According to ML-r2SCAN+U, monoclinic F8 Mn2 Zr1 (C2/m, #12) (300 K) has a median group velocity vg of the heat carriers of 2.44 km/s. At the ML-r2SCAN meta-GGA level, monoclinic Ga1 Sn1 Te1 (P2₁/c, #14) (300 K) shows a median group velocity vg of the heat carriers of 1.53 km/s. According to ML-r2SCAN+U, BaFeO2 (P4/mmm) (at 300 K) has a median group velocity vg of the heat carriers of 2.81 km/s. According to ML-r2SCAN meta-GGA, monoclinic F7 Nb1 Sr1 (P2₁/m, #11) (300 K) has a median group velocity vg of the heat carriers of 2.09 km/s. According to ML-r2SCAN meta-GGA, rhombohedral K1 Pt2 Se3 (R-3m, #166) (300 K) has a median group velocity vg of the heat carriers of 1.63 km/s. According to ML-r2SCAN meta-GGA, monoclinic As2 H2 Li1 O8 Sc1 (C2, #5) (300 K) has a median group velocity vg of the heat carriers of 2.79 km/s. According to ML-r2SCAN+rVV10, orthorhombic Hf3 N5 Y1 (Cmcm, #63) (300 K) has a median group velocity vg of the heat carriers of 2.90 km/s. At the ML-r2SCAN+rVV10 level, monoclinic Cd2 Cs2 La1 S6 Tb1 (P2₁/m, #11) (300 K) shows a median group velocity vg of the heat carriers of 1.63 km/s. At the ML-r2SCAN meta-GGA level, monoclinic Ho2 O6 Pt1 Zn1 (P2₁/c, #14) (300 K) shows a median group velocity vg of the heat carriers of 2.49 km/s. At the ML-r2SCAN+rVV10 level, Si3Sn4Te8 (Cmme) (at 300 K) shows a median group velocity vg of the heat carriers of 1.31 km/s. According to ML-r2SCAN meta-GGA, orthorhombic N5 P3 (Pna2₁, #33) (300 K) has a median group velocity vg of the heat carriers of 4.69 km/s. At the ML-r2SCAN+rVV10 level, triclinic As2 O2 Ra3 S6 (P-1, #2) (300 K) shows a median group velocity vg of the heat carriers of 1.54 km/s. At the ML-r2SCAN meta-GGA level, rhombohedral C3 O6 Y2 (R-3c, #167) (300 K) shows a median group velocity vg of the heat carriers of 2.73 km/s. According to ML-r2SCAN+U, orthorhombic Ca1 O5 Zr2 (Pmmn, #59) (300 K) has a median group velocity vg of the heat carriers of 3.25 km/s. At the ML-r2SCAN meta-GGA level, triclinic As2 Ba2 Cu1 Ni4 O15 (P-1, #2) (300 K) shows a median group velocity vg of the heat carriers of 2.73 km/s. At the ML-r2SCAN meta-GGA level, monoclinic Cu1 La2 Se4 (P2₁/c, #14) (300 K) shows a median group velocity vg of the heat carriers of 1.71 km/s. At the ML-r2SCAN+U level, Ca2W3O8 (P-1) (at 300 K) shows a median group velocity vg of the heat carriers of 2.69 km/s. At the ML-r2SCAN+rVV10 level, tetragonal Ba1 Hg2 O1 Sb2 Sr1 (I4mm, #107) (300 K) shows a median group velocity vg of the heat carriers of 1.46 km/s. According to ML-r2SCAN+rVV10, trigonal Hg1 S3 Se1 W1 (P3m1, #156) (300 K) has a median group velocity vg of the heat carriers of 1.77 km/s. At the ML-r2SCAN meta-GGA level, rhombohedral Al1 In3 Mg2 S8 (R-3m, #166) (300 K) shows a median group velocity vg of the heat carriers of 2.93 km/s. According to ML-r2SCAN meta-GGA, rhombohedral Bi1 O6 Sc1 Y2 (R-3, #148) (300 K) has a median group velocity vg of the heat carriers of 2.61 km/s. According to ML-r2SCAN meta-GGA, Na2ZrTe3 (C2/m) (at 300 K) has a median group velocity vg of the heat carriers of 1.69 km/s. According to ML-r2SCAN+U, orthorhombic Ca2 Ge2 O7 (Imma, #74) (300 K) has a median group velocity vg of the heat carriers of 4.12 km/s. At the ML-r2SCAN meta-GGA level, rhombohedral Ge1 Si1 Sr4 (R-3m, #166) (300 K) shows a median group velocity vg of the heat carriers of 2.14 km/s. At the ML-r2SCAN+U level, orthorhombic Ca1 Co2 F8 Mn1 (Cmmm, #65) (300 K) shows a median group velocity vg of the heat carriers of 2.83 km/s. According to ML-r2SCAN meta-GGA, orthorhombic Cu3 La1 Pr4 S10 (Pmma, #51) (300 K) has a median group velocity vg of the heat carriers of 2.31 km/s. According to ML-r2SCAN+rVV10, BaSrMg2As2O (I4mm) (at 300 K) has a median group velocity vg of the heat carriers of 2.54 km/s. According to ML-r2SCAN meta-GGA, triclinic As1 B2 Cu5 In2 O12 (P1, #1) (300 K) has a median group velocity vg of the heat carriers of 2.55 km/s. At the ML-r2SCAN+rVV10 level, hexagonal Li2 S2 (P6₃/mmc, #194) (300 K) shows a median group velocity vg of the heat carriers of 3.49 km/s. At the ML-r2SCAN meta-GGA level, NiPt2O5 (P-1) (at 300 K) shows a median group velocity vg of the heat carriers of 2.91 km/s. According to ML-r2SCAN meta-GGA, monoclinic Ag1 B1 Se2 (C2/m, #12) (300 K) has a median group velocity vg of the heat carriers of 1.55 km/s. According to ML-r2SCAN meta-GGA, cubic La2 O4 Sr1 (Fd-3m, #227) (300 K) has a median group velocity vg of the heat carriers of 2.48 km/s.